# Properties predicted by machine learning for known or invented materials

## Sr4Tm4Tl2O11 (space group R32)
ML-r²SCAN shifted to the HSE06 gap results
optical absorption edge at 1 μm⁻¹ (direct transitions only): 3.75 eV

## RbHfIO6 (space group P312)
ML-r²SCAN shifted to the HSE06 gap results
optical absorption edge at 1 μm⁻¹ (direct transitions only): 4.82 eV